Read every value below as a machine-learned estimate of what the stated method would give, not as a calculation or measurement. Some random noise has been added.

For a system consisting of the defect in Ge (germanium) made by adding the Ni_i defect to the Bi2V complex, the ML-HSE capture energy (drop in energy on adding one neutral interstitial to the neutral cluster) is 1.9 eV.
Checked the ML-r2SCAN+rVV10 relaxed separation work (lower of the values for leaving the impurity on the film or on the substrate) for Ru(0001) on baddeleyite-structured HfO₂(1̄11) with hydrogen at 6.9 atoms per nm² where the two meet (remark: this method failed a lab check: a work of adhesion's change between two substrates) and got 1.24 J/m2.
The ML-r²SCAN interface segregation energy (lowest-energy interface site minus semiconductor bulk site) for the Ni_i defect at the Si(001) face beneath a layer of PdAs₂ (remark: an idealized interface) is -1.7 eV.
Estimated bulk-to-interface transfer energy (dopant energy at the best interface site minus that in the semiconductor) for one zirconium atom in an interstitial position at the interface between Cr and Si(001) (remark: an idealized interface) (ML-r²SCAN): -3.4 eV.
We report the ML-r²SCAN relaxed separation work (lower of the values for leaving the impurity on the film or on the substrate) for an overlayer of Na(110) on Sc₂O₃(110) with fluorine impurities at 4.4e14 cm⁻² at the buried interface (remark: not checked against measurements) as about 1.1 J/m2.
The ML-r²SCAN number for the work of separation after relaxation of the Cr(110)/baddeleyite-structured ZrO₂(111) boundary decorated with 2.0 atoms of nitrogen per square nanometre (remark: not checked against measurements) is 1.5 J/m2.
Result for germanium on a host lattice site placed at the Al (fcc)-on-Si(111) interface (remark: an idealized interface), ML-r²SCAN level, segregation energy (final minus initial energy as the dopant leaves the semiconductor interior for the best interface site): 0.42 eV.
ML-r²SCAN predicts the separation energy per unit area (after relaxation, impurity kept on the side that minimizes the energy) for an interface holding titanium at a dose of 1.0e15 cm^-2 between Pt(111) and TiSi-terminated Ti₅Si₃(0001) (remark: not checked against measurements) to be 3.51 J/m2.
If ML-HSE is used for a vacancy on the Ge sublattice complexed with a Re atom occupying a Si lattice site in zinc blende SiGe (F4̄3m, ordered alloy), the resulting binding energy (positive if they attract) (between neutral defects) is 1.7 eV.
What does ML-HSE give for the pairing energy (neutral pair from neutral constituents, energy released on pairing) of Bi on O's site next to interstitial Fe in β-Ga2O3 (C2/m)? 1.3 eV.
This section concerns the zirconium interstitial at the interface between W and Ge(110) (remark: an idealized interface), whose segregation energy (minimum dopant energy over interface sites minus its energy within the semiconductor) in ML-r²SCAN is -3.0 eV.
